Machine-learning estimates, not calculations

estimated r2SCAN+rVV10 run on hexagonal MoP(0001) on monoclinic BiO2(100) (remark: this method failed a lab check: work of separation) finished: work of separation = 3.7 J/m^2
estimated r2SCAN+rVV10 run on Im-3m W(111) on R-3m Ca2AsI(10-11) (remark: this method failed a lab check: work of separation) finished: work of separation = 1.5 J/m^2
estimated r2SCAN+rVV10 run on Re(0001) on NaTaO3(120) (orthorhombic perovskite structure) (remark: this method failed a lab check: a work of adhesion's change between two substrates) finished: work of separation = 1.2 J/m^2
estimated r2SCAN+rVV10 run on CuAu-type NbIr(100) on orthorhombic perovskite NaMgF3(001) (remark: this method failed a lab check: work of separation) finished: work of separation = 1.1 J/m^2
estimated r2SCAN+rVV10 run on antifluorite Rh2P(111) on cubic GaAs(111)A (remark: this method failed a lab check: work of separation) finished: work of separation = 1.9 J/m^2
estimated r2SCAN+rVV10 run on orthorhombic VB(111) on tetragonal TiAl3(001) finished: work of separation = 4 J/m^2
estimated r2SCAN+rVV10 run on cubic ZrMo2(110) on B2 PrCd(110) finished: work of separation = 3.1 J/m^2
estimated r2SCAN+rVV10 run on tetragonal CaMoO4(112) on orthorhombic Ba2ZnSb2(010) finished: work of separation = 0.8 J/m^2
estimated r2SCAN+rVV10 run on body-centered cubic V(100) on orthorhombic ZrPtGe(100) finished: work of separation = 3.8 J/m^2
estimated r2SCAN+rVV10 run on Immm Na2PtO2(001) on Fddd RuAl2(001) finished: work of separation = 1 J/m^2
estimated r2SCAN+rVV10 run on Fm-3m Pd(111) on Fm-3m Co(100) finished: work of separation = 4.1 J/m^2
estimated r2SCAN+rVV10 run on trigonal Ti6O(10-10) on orthorhombic FeAl6(111) finished: work of separation = 3.8 J/m^2